Machine-learning estimates for known or invented materials

junction between AlxGa1−xAs (x = 0.8125) and In0.625Ga0.375As0.5P0.5, strained to GaAs (001) / ML-HSE06+SOC (remark: this method failed a lab check) / electron barrier from the first layer into the second: -0.44 eV
junction between AlAs1−xPx (x = 0.125) and In0.25Al0.1875Ga0.5625As, strained to GaAs (001) / ML-HSE06+SOC (remark: this method failed a lab check) / electron barrier from the first layer into the second: -0.08 eV
GaAs/In0.125Al0.0625Ga0.8125As0.4375P0.5625 on GaAs(001) / ML-HSE06+SOC (remark: this method failed a lab check) / electron barrier from the first layer into the second: 0.22 eV
junction between ZnSe1−xTex (x = 0.3125) and AlP, strained to GaAs (001) / ML-HSE06+SOC (remark: this method failed a lab check) / electron barrier from the first layer into the second: -0.42 eV
junction between AlAs1−xPx (x = 0.5) and ZnxMg1−xSe (x = 0.1875), strained to Ge (110) / ML-HSE06+SOC (remark: this method failed a lab check) / electron barrier from the first layer into the second: 0.18 eV
junction between AlxGa1−xN (x = 0.25) and MgxZn1−xO (x = 0.3125), strained to GaN (0001) / ML-HSE06+SOC (remark: this method failed a lab check) / electron barrier from the first layer into the second: -0.25 eV
junction between GaAs1−xPx (x = 0.5) and GaAs1−xPx (x = 0.4375), strained to GaAs (001) / ML-HSE06+SOC (remark: this method failed a lab check) / electron barrier from the first layer into the second: -0.02 eV
Si/Si0.15625Ge0.84375 on GaAs(001) / ML-HSE06+SOC (remark: this method failed a lab check) / electron barrier from the first layer into the second: 0.73 eV
junction between GaAs1−xSbx (x = 0.6875) and Al0.3125Ga0.6875As0.625P0.375, strained to GaP (001) / ML-HSE06+SOC (remark: this method failed a lab check) / electron barrier from the first layer into the second: 0.21 eV
junction between InAs and Al0.375Ga0.625As0.625Sb0.375, strained to AlAs (001) / ML-HSE06+SOC (remark: this method failed a lab check) / electron barrier from the first layer into the second: 0.99 eV
In0.4375Ga0.5625As0.5625P0.4375/In0.125Al0.875As0.625P0.375 on Al0.5Ga0.5As(001) / ML-HSE06+SOC (remark: this method failed a lab check) / electron barrier from the first layer into the second: 0.17 eV
junction between In0.1875Al0.5Ga0.3125P and ZnSe1−xTex (x = 0.0625), strained to Si0.03Ge0.97 (001) / ML-HSE06+SOC (remark: this method failed a lab check) / electron barrier from the first layer into the second: 0.06 eV
junction between In0.0625Al0.0625Ga0.875As0.9375Sb0.0625 and AlAs1−xPx (x = 0.375), strained to Al0.0625Ga0.9375As (001) / ML-HSE06+SOC (remark: this method failed a lab check) / electron barrier from the first layer into the second: -0.03 eV
junction between GaAs1−xSbx (x = 0.75) and In0.1875Al0.5Ga0.3125As0.3125Sb0.6875, strained to GaP0.0625Sb0.9375 (001) / ML-HSE06+SOC (remark: this method failed a lab check) / electron barrier from the first layer into the second: 0.40 eV
In0.3125Ga0.6875As0.75Sb0.25/Hg0.4375Zn0.25Mg0.3125S0.5Se0.5 on InP(001) / ML-HSE06+SOC (remark: this method failed a lab check) / electron barrier from the first layer into the second: -0.15 eV
junction between Ge and In0.25Al0.5625Ga0.1875As0.25Sb0.75, strained to InP (001) / ML-HSE06+SOC (remark: this method failed a lab check) / electron barrier from the first layer into the second: 0.71 eV
In0.1875Ga0.8125N/GaN on GaN(0001) / ML-HSE06+SOC (remark: this method failed a lab check) / electron barrier from the first layer into the second: 0.53 eV
junction between HgxZn1−xSe (x = 0.1875) and ZnSe1−xTex (x = 0.125), strained to GaAs (110) / ML-HSE06+SOC (remark: this method failed a lab check) / electron barrier from the first layer into the second: 0.45 eV
In0.6875Al0.3125As0.1875P0.8125/Zn0.5Mg0.5Se on InP(001) / ML-HSE06+SOC (remark: this method failed a lab check) / electron barrier from the first layer into the second: 0.17 eV
junction between In0.5625Al0.1875Ga0.25As and MgSe1−xTex (x = 0.0625), strained to InP (110) / ML-HSE06+SOC (remark: this method failed a lab check) / electron barrier from the first layer into the second: 0.81 eV
junction between Zn0.625Mg0.375S0.9375Te0.0625 and CdxMg1−xS (x = 0.125), strained to Si0.875Sn0.125 (110) / ML-HSE06+SOC (remark: this method failed a lab check) / electron barrier from the first layer into the second: 0.24 eV
Hg0.625Cd0.375Se0.125Te0.875/Cd0.5625Mg0.4375Te on CdTe(110) / ML-HSE06+SOC (remark: this method failed a lab check) / electron barrier from the first layer into the second: 1.27 eV
junction between Zn0.625Mg0.375S0.9375Te0.0625 and Zn0.9375Mg0.0625S0.3125Se0.6875, strained to ZnSe0.75Te0.25 (110) / ML-HSE06+SOC (remark: this method failed a lab check) / electron barrier from the first layer into the second: -0.17 eV
GaAs0.8125Sb0.1875/Si0.9375Sn0.0625 on Ge(110) / ML-HSE06+SOC (remark: this method failed a lab check) / electron barrier from the first layer into the second: -0.35 eV
junction between InxGa1−xAs (x = 0.1875) and Zn0.3125Mg0.6875S0.625Se0.375, strained to GaAs (001) / ML-HSE06+SOC (remark: this method failed a lab check) / electron barrier from the first layer into the second: 0.56 eV
junction between AlxGa1−xP (x = 0.125) and Al0.5Ga0.5As0.5P0.5, strained to InP (001) / ML-HSE06+SOC (remark: this method failed a lab check) / electron barrier from the first layer into the second: 0.16 eV
junction between InxGa1−xAs (x = 0.5625) and InxAl1−xP (x = 0.1875), strained to GaAs (001) / ML-HSE06+SOC (remark: this method failed a lab check) / electron barrier from the first layer into the second: 0.30 eV
junction between AlxGa1−xSb (x = 0.5) and In0.4375Al0.5625As0.8125Sb0.1875, strained to MgS0.3125Te0.6875 (110) / ML-HSE06+SOC (remark: this method failed a lab check) / electron barrier from the first layer into the second: -0.77 eV
junction between In0.5Al0.3125Ga0.1875As and In0.5625Al0.4375As0.5625Sb0.4375, strained to GaSb (001) / ML-HSE06+SOC (remark: this method failed a lab check) / electron barrier from the first layer into the second: 0.37 eV
junction between InxGa1−xSb (x = 0.4375) and GaAs1−xPx (x = 0.625), strained to AlP (001) / ML-HSE06+SOC (remark: this method failed a lab check) / electron barrier from the first layer into the second: 0.64 eV
junction between In0.25Al0.25Ga0.5Sb and In0.125Al0.625Ga0.25Sb, strained to InAs (110) / ML-HSE06+SOC (remark: this method failed a lab check) / electron barrier from the first layer into the second: 0.18 eV
junction between InxGa1−xSb (x = 0.125) and AlAs1−xSbx (x = 0.6875), strained to In0.625Al0.375As (001) / ML-HSE06+SOC (remark: this method failed a lab check) / electron barrier from the first layer into the second: 0.12 eV